{"formula": "AgMg2GaS4", "sg": "I-42m", "case": "S vacancy, in the growth that favours it most", "xc": "ML-r²SCAN with HSE06 band edges", "remark": "further charges may be stable", "midgap formation energy [eV]": 2.59}
{"formula": "Ni2 Sb2 Sc1 Y1", "sg": "P-4m2", "case": "Sb vacancy, under the most favorable growth conditions for the defect", "xc": "ML-r²SCAN+rVV10 with HSE06 band edges", "remark": "further charges may be stable", "midgap formation energy [eV]": 3.54}
{"formula": "Al1 In1 O6 Si2", "sg": "I4₁/a", "case": "O vacancy, under the most favorable growth conditions for the defect", "xc": "ML-r²SCAN+rVV10 with HSE06 band edges", "remark": "further charges may be stable", "midgap formation energy [eV]": 2.84}
{"formula": "Ca2 O8 Sn3", "sg": "C2/m", "case": "native Ca interstitial, under the most favorable growth conditions for the defect", "xc": "ML-r²SCAN with HSE06 band edges", "remark": "further charges may be stable", "midgap formation energy [eV]": 0.31}
{"formula": "C2 Si1 Ti1", "sg": "P3m1", "case": "C vacancy, under the most favorable growth conditions for the defect", "xc": "ML-r²SCAN with HSE06 band edges", "remark": "further charges may be stable", "midgap formation energy [eV]": 0.87}
{"formula": "S6 Sb1 Tl3 Y2", "sg": "C2/m", "case": "Na on the Tl site", "xc": "an ML model of the study of a defect (r²SCAN+rVV10, against HSE06's band edges)", "remark": "further charges may be stable", "ΔEf of the defect at midgap under optimal growth conditions for its formation [eV]": 0.07}
{"formula": "Ba3Ca3Sb2N2", "sg": "P63/mmc", "case": "Sn on Sb's site, in the growth that favours it most", "xc": "ML-r²SCAN+rVV10 with HSE06 band edges", "remark": "further charges may be stable", "midgap formation energy [eV]": 0.43}
{"formula": "Lu1 Nb1 O4", "sg": "P2/c", "case": "F on the O site, under the most favorable growth conditions for the defect", "xc": "ML-r²SCAN with HSE06 band edges", "remark": "further charges may be stable", "midgap formation energy [eV]": -0.77}
{"formula": "As1 Cd2 Ge2 P3", "sg": "C2", "case": "H interstitial", "xc": "an ML model of the study of a defect (r²SCAN, against HSE06's band edges)", "remark": "further charges may be stable", "ΔEf of the defect at midgap under optimal growth conditions for its formation [eV]": 1.34}
{"formula": "Mg3BN3", "sg": "P63/mmc", "case": "interstitial Ga", "xc": "an ML model of the study of a defect (r²SCAN, against HSE06's band edges)", "remark": "further charges may be stable", "ΔEf of the defect at midgap under optimal growth conditions for its formation [eV]": 2.51}
{"formula": "Ag2Ga2Te3Po", "sg": "C2/c", "case": "interstitial Ir", "xc": "an ML model of the study of a defect (r²SCAN, against HSE06's band edges)", "remark": "further charges may be stable", "ΔEf of the defect at midgap under optimal growth conditions for its formation [eV]": 2.94}
{"formula": "Cu1 P1 Rb2 Te4", "sg": "I-4", "case": "native Cu interstitial", "xc": "an ML model of the study of a defect (r²SCAN+rVV10, against HSE06's band edges)", "remark": "further charges may be stable", "ΔEf of the defect at midgap under optimal growth conditions for its formation [eV]": 0.80}
{"formula": "Se5 Te1 W3", "sg": "Cmc2₁", "case": "H interstitial", "xc": "an ML model of the study of a defect (r²SCAN+rVV10, against HSE06's band edges)", "remark": "further charges may be stable", "ΔEf of the defect at midgap under optimal growth conditions for its formation [eV]": 1.48}
{"formula": "ordered Ba₀.₅Sr₀.₅Te", "sg": "R-3m", "case": "native Te interstitial", "xc": "an ML model of the study of a defect (r²SCAN, against HSE06's band edges)", "remark": "further charges may be stable", "ΔEf of the defect at midgap under optimal growth conditions for its formation [eV]": 1.83}
{"formula": "TiH₈C₂₂F₁₂", "sg": "P-1", "case": "Au on the F site", "xc": "an ML model of the study of a defect (r²SCAN+rVV10, against HSE06's band edges)", "remark": "further charges may be stable", "ΔEf of the defect at midgap under optimal growth conditions for its formation [eV]": 2.78}
{"formula": "Cs1 F4 Fe1", "sg": "Pbcm", "case": "Mn on the Fe site", "xc": "an ML model of the study of a defect (r²SCAN, against HSE06's band edges, with one trapped carrier's self-interaction removed)", "remark": "further charges may be stable", "ΔEf of the defect at midgap under optimal growth conditions for its formation [eV]": 0.10}